Surrogate-model predictions for possibly hypothetical materials (not calculations).

ML-r²SCAN predicts that Au₈Cu₃Al₄Mn₉ (P4/mmm) has a bulk modulus of 120 GPa.
ML-r²SCAN predicts that crystalline YZrN₂ on Al₂O₃ (remark: a learned potential made the glass) has a unrelaxed work of separation of 1.92 J/m².
ML-r²SCAN predicts that Ni₄InCd₂Zr₄Eu (Pmmm) has a shear modulus of 45.5 GPa.
ML-r²SCAN predicts that LiFe72Si23 (P1) has a predicted band gap of 0.00 eV.
ML-DD-RSH-CAM gives the point defect V_N in GaSiCN₃O₂ (P1) (remark: further charges may be stable) a transition level above valence band (+1/0) of 4.41 eV.
ML-HSE06 + SOC predicts that the CdₓMg₁₋ₓTe (x = 0.1875)/In₀.₂₅Al₀.₇₅As₀.₁₈₇₅Sb₀.₈₁₂₅ interface, (110) orientation, at the in-plane lattice constant of CdTe (remark: this method failed a lab check) has a hole barrier from the first layer into the second of -1.18 eV.
ML-r2SCAN with HSE06 band edges gives Sc3RuC4 on ZnO(0001) (remark: this method failed a lab check) an electron barrier of -0.59 eV.
ML-r²SCAN predicts that NpB2C (R-3m) has a shear modulus of 135 GPa.